Estimated by a model fitted to DFT

compound; functional; remark; work of separation W_sep [J/m²]
CdAs2(110) on top of CuAlTe2(110); estimated r²SCAN+rVV10; -; 0.6
NaNO3(10-11) on top of ZnAs(001); estimated r²SCAN+rVV10; -; 0.2
Ta2B(001) on top of SiS2(110); estimated r²SCAN+rVV10; this method failed a lab check: work of separation; 1.2
SrTiO3(110) on top of cubic Pr2O3(110); estimated r²SCAN+rVV10; -; 1.6
PdSb2(100) on top of Ta2GaC(0001); estimated r²SCAN+rVV10; -; 2.8
YOF(0001) on top of SrSe(100); estimated r²SCAN+rVV10; -; 0.3
GaAs(100) on top of Sr2ZnN2(001); estimated r²SCAN+rVV10; -; 1.4
Im-3m Mo(110) on Pnnm RuAs2(101); estimated r²SCAN+rVV10; this method failed a lab check: work of separation; 3.9